Machine-learning estimates, not calculations

{"formula": "FeCo (110) on Si (100)", "xc": "surrogate r2SCAN+rVV10", "remark": "this method failed a lab check: work of separation", "interface separation energy [J/m^2]": 3.37}
{"formula": "Hf₅Te₄ (110) on HfPdSn (110)", "xc": "surrogate r2SCAN+rVV10", "remark": "this method failed a lab check: work of separation", "interface separation energy [J/m^2]": 1.62}
{"formula": "NdMg₂ (111) on SrSe (100)", "xc": "surrogate r2SCAN+rVV10", "remark": "this method failed a lab check: work of separation", "interface separation energy [J/m^2]": 0.82}
{"formula": "NaInSe₂ (011̄2) on BaWO₄ (112)", "xc": "surrogate r2SCAN+rVV10", "interface separation energy [J/m^2]": 0.42}